ZnSe/Zn0.875Mg0.125S0.125Se0.875 on GaAs(001) by ML-HSE06 with spin–orbit coupling (remark: this method failed a lab check) -> hole barrier from the first layer into the second 0.15 eV
ZnSe/Cd0.8125Mg0.1875S0.5625Se0.4375 interface, strained to InP (001) by ML-HSE06 with spin–orbit coupling (remark: this method failed a lab check) -> hole barrier from the first layer into the second 0.53 eV
GaP0.75As0.25/Mg0.125Zn0.875Se interface, strained to GaAs (110) by ML-HSE06 with spin–orbit coupling (remark: this method failed a lab check) -> hole barrier from the first layer into the second 0.80 eV
AlSb0.625As0.375/In0.1875Al0.8125As0.6875Sb0.3125 interface, strained to InP (001) by ML-HSE06 with spin–orbit coupling (remark: this method failed a lab check) -> hole barrier from the first layer into the second 0.19 eV
Zn0.625Cd0.375S0.125Se0.875/Zn0.6875Hg0.3125S interface, strained to ZnSe (001) by ML-HSE06 with spin–orbit coupling (remark: this method failed a lab check) -> hole barrier from the first layer into the second 0.32 eV
GaP0.125As0.875/In0.0625Al0.9375As0.9375P0.0625 interface, strained to In0.375Al0.625As (110) by ML-HSE06 with spin–orbit coupling (remark: this method failed a lab check) -> hole barrier from the first layer into the second 0.52 eV
Ga0.9375In0.0625N/Mg0.375Cd0.0625Zn0.5625O interface, strained to ZnO (10−10) by ML-HSE06 with spin–orbit coupling (remark: this method failed a lab check) -> hole barrier from the first layer into the second 0.33 eV
In0.625Al0.125Ga0.25As0.125P0.875/AlP0.3125As0.6875 interface, strained to ZnS (110) by ML-HSE06 with spin–orbit coupling (remark: this method failed a lab check) -> hole barrier from the first layer into the second 0.36 eV
Al0.0625Ga0.9375As0.375P0.625/In0.3125Al0.6875As on Ge0.90625Sn0.09375(110) by ML-HSE06 with spin–orbit coupling (remark: this method failed a lab check) -> hole barrier from the first layer into the second 0.13 eV
In0.5625Al0.4375As0.625P0.375/Al0.125Ga0.875As0.75Sb0.25 interface, strained to InP (001) by ML-HSE06 with spin–orbit coupling (remark: this method failed a lab check) -> hole barrier from the first layer into the second -0.60 eV
MgS/Sn on InP(001) by ML-HSE06 with spin–orbit coupling (remark: this method failed a lab check) -> hole barrier from the first layer into the second -2.17 eV
In0.25Al0.75As0.6875P0.3125/In0.125Al0.1875Ga0.6875As on AlAs(001) by ML-HSE06 with spin–orbit coupling (remark: this method failed a lab check) -> hole barrier from the first layer into the second -0.44 eV
In0.9375Al0.0625As0.875Sb0.125/Al0.375Ga0.625As0.0625Sb0.9375 interface, strained to GaSb (110) by ML-HSE06 with spin–orbit coupling (remark: this method failed a lab check) -> hole barrier from the first layer into the second -0.33 eV
In0.1875Ga0.8125As0.6875Sb0.3125/In0.3125Ga0.6875As0.9375P0.0625 on InP(001) by ML-HSE06 with spin–orbit coupling (remark: this method failed a lab check) -> hole barrier from the first layer into the second 0.24 eV
AlAs0.3125P0.5Sb0.1875/In0.0625Al0.875Ga0.0625P interface, strained to In0.25Al0.75As (001) by ML-HSE06 with spin–orbit coupling (remark: this method failed a lab check) -> hole barrier from the first layer into the second 0.37 eV
Ge0.15625Si0.84375/Si0.34375Ir0.625Sb0.03125 interface, strained to Si (001) by ML-HSE06 with spin–orbit coupling (remark: this method failed a lab check) -> hole barrier from the first layer into the second -0.20 eV
Hg0.25Zn0.75S0.5625Se0.4375/ZnSe interface, strained to GaAs (001) by ML-HSE06 with spin–orbit coupling (remark: this method failed a lab check) -> hole barrier from the first layer into the second -0.11 eV
Al0.625In0.375N/In0.25Al0.125Ga0.625N interface, strained to GaN (10−10) by ML-HSE06 with spin–orbit coupling (remark: this method failed a lab check) -> hole barrier from the first layer into the second -0.13 eV
In0.6875Ga0.3125As0.8125P0.1875/Al0.9375In0.0625As interface, strained to InP (001) by ML-HSE06 with spin–orbit coupling (remark: this method failed a lab check) -> hole barrier from the first layer into the second 0.31 eV
Al0.75In0.25As/AlAs0.375P0.5625Sb0.0625 interface, strained to InP (001) by ML-HSE06 with spin–orbit coupling (remark: this method failed a lab check) -> hole barrier from the first layer into the second 0.03 eV
Al0.75In0.25N/Ga0.4375Al0.5625N interface, strained to GaN (0001) by ML-HSE06 with spin–orbit coupling (remark: this method failed a lab check) -> hole barrier from the first layer into the second 0.17 eV
AlP0.3125As0.6875/GaP interface, strained to GaAs (110) by ML-HSE06 with spin–orbit coupling (remark: this method failed a lab check) -> hole barrier from the first layer into the second -0.34 eV
Ge/Zn0.9375Mg0.0625S0.1875Se0.8125 interface, strained to Sn (110) by ML-HSE06 with spin–orbit coupling (remark: this method failed a lab check) -> hole barrier from the first layer into the second 1.47 eV
GaSb/In0.1875Al0.8125As0.375Sb0.625 on AlSb(110) by ML-HSE06 with spin–orbit coupling (remark: this method failed a lab check) -> hole barrier from the first layer into the second 0.50 eV